Predictions of a model fitted to DFT for real and hypothetical materials (not first-principles results)

We ran ML-r²SCAN on Y14Mn2Ga29Ir8Au21 (Pmmn) and found that its interband ε2 (2 eV) is 19.